Estimates from a network trained on simulations for materials that may not exist.

Calculations on InCuTi2 (P4/mmm) with ML-r²SCAN+rVV10 yield an ω_p of 3.7 eV.
With ML-DFT-r2SCAN, we obtain for Al9PdCa (P63/mmc) an ω_p of 4.5 eV.